Source of all values: a machine-learned model estimating the named method's output, not calculations or measurements. Some random noise has been added.

The interfacial work of separation that ML-predicted r2SCAN+rVV10 assigns to a film of Tl(0001) on OsB₂(110) with sulfur at 8.2 atoms per nm² at the interface (remark: this method has passed no lab check, and failed one on pairs that react) is 0.9 J/m^2.
The segregation energy per atom (most stable interface position minus a position inside the semiconductor) obtained with ML-predicted r2SCAN for the boron interstitial at the buried interface of Y₂In-covered Si(001) (remark: an idealized interface) is -3.3 eV.
When Ti-terminated Ti₅Si₃(0001) covered first with 3.5e14 manganese atoms per square centimetre and then with Nb(110) (remark: not checked against measurements) is treated with ML-predicted r2SCAN, the relaxed separation work (lower of the values for leaving the impurity on the film or on the substrate) is about 3.39 J/m^2.
For the ScNi₅/SiGe(110) heterointerface hosting bismuth on the Si sublattice (remark: an idealized interface), we find the ML-predicted r2SCAN segregation energy per atom (most stable interface position minus a position inside the semiconductor) to be -0.9 eV.
